Approximate values from a learned model for possibly hypothetical materials.

Calculations on triclinic V5W(PO4)6 [P1] with ML-HSE yield a birefringence of 0.126. Calculations on hexagonal BaSr3Be4Si4O16 [P6_3] with ML-HSE yield a birefringence of 0.012. Calculations on orthorhombic Sc3AsO6 [Cmc2_1] with ML-HSE yield a birefringence of 0.078. With ML-HSE, we obtain for orthorhombic CsLiF2 [Cmc2_1] a birefringence of 0.009.